Surrogate-model predictions for possibly hypothetical materials (not first-principles results):

Crystal; Symmetry; Theory; N(EF) [per eV per atom]
tetragonal gallium copper bismuth telluride Ga2Cu12BiTe15; P-42m; ML-r2SCAN+rVV10; 0.489
Fe3CuZn4; P4/mmm; ML-r²SCAN; 0.392
La6Y4Mg9Mn10Al6; C2/m; ML-r²SCAN; 0.605
rhombohedral intermetallic Y2RhPd16; R3m; ML-r²SCAN; 1.00
hexagonal intermetallic La2RhIr3; P63/mmc; ML-r²SCAN; 0.355
orthorhombic intermetallic MnNbNi3Ir3; Pmmm; ML-r²SCAN; 0.708
PrTa3Cu10Pb; P-31m; ML-r²SCAN; 0.524
tetragonal intermetallic Sr3Ca4In6Pt9; P4/mmm; ML-r²SCAN; 0.393
rhombohedral intermetallic CaAu4ZnCu2; R-3m; ML-r²SCAN; 0.299
monoclinic strontium indium germanide Sr3In2Ge4; C2/m; ML-r²SCAN; 0.106
SrHfPd14; C2/m; ML-r²SCAN; 0.86
Au4Mn2Sn; R-3m; ML-r²SCAN; 0.344
MgTaMn2; P-4m2; ML-r²SCAN; 0.471
Al12ZnCu3Pt4; P4/mmm; ML-r²SCAN; 0.296
ErMn6Sn6; P6/mmm; ML-r²SCAN; 0.542
tetragonal intermetallic Sr6Tm5Mg9In20; I4/mmm; ML-r²SCAN; 0.297
cubic intermetallic MgInPdCu; F-43m; ML-r²SCAN; 0.284
monoclinic MnGe4Te8; C2/m; ML-r2SCAN+rVV10; 0.359
La3Y4Hf18HgPd; P-4m2; ML-r²SCAN; 1.02
tetragonal Y2Nb2Zn2Pd2Rh; P4/mmm; ML-r²SCAN; 0.707
orthorhombic intermetallic Sr2Pt3Sn5; Ibam; ML-r²SCAN; 0.349
hexagonal intermetallic Tb2IrSn3; P63/mmc; ML-r²SCAN; 0.335
tetragonal magnesium zirconium silicide MgZr2Si; P4mm; ML-r²SCAN; 0.546
Sc3CuO; I4/mmm; ML-r²SCAN; 0.478
Ca5Sc3In20W2; Imm2; ML-r²SCAN; 0.397
orthorhombic tantalum gold germanide Ta2AuGe3; Fmmm; ML-r²SCAN; 0.338
orthorhombic intermetallic Ca3La4Dy3Pt8; Cmce; ML-r²SCAN; 0.596
tetragonal molybdenum nickel rhodium silicide Mo2Ni3RhSi4; P-4m2; ML-r²SCAN; 0.333
In3Ga8; Immm; ML-r²SCAN; 0.346
Zn5Rh2; R-3m; ML-r²SCAN; 0.281
hexagonal intermetallic Zr3Ni2PtHf3; P-62m; ML-r²SCAN; 0.92
monoclinic lanthanum titanium silicide La2Ti3Si4; P21/c; ML-r²SCAN; 0.72